Estimates for ideal, clean interfaces

Q: What does ML-estimated r2SCAN+rVV10 give for tetragonal Ta2Se(001)/bcc tantalum(110)?
A: The work of separation is 1.93 J m-2.

Q: What does ML-estimated r2SCAN+rVV10 give for D022 NbGa3(001)/hexagonal strontium(0001)?
A: The work of separation is 1.9 J m-2.

Task: estimate the ML-estimated r2SCAN+rVV10 result for fcc gold(110)/cubic iron(100).
Answer: work of separation 3.52 J m-2

Q: What does ML-estimated r2SCAN+rVV10 give for α-Ti3SiC2(10-12)/tetragonal iron platinum (001)?
A: The work of separation is 4.06 J m-2.

Q: What does ML-estimated r2SCAN+rVV10 give for tetragonal Pd4Se(110)/tetragonal yttrium disilicide (001)?
A: The work of separation is 4.39 J m-2.

Task: estimate the ML-estimated r2SCAN+rVV10 result for trigonal titanium diselenide (0001)/fcc aluminum(111).
Answer: work of separation 0.79 J m-2